Approximate values from a learned model for real and hypothetical materials (not first-principles results).

Formula	Symmetry	System	Theory	Formation enthalpy [eV]
CuInO(PO4)	Pnma	neutral Cu vacancy, Cu-rich	ML-r²SCAN	3.37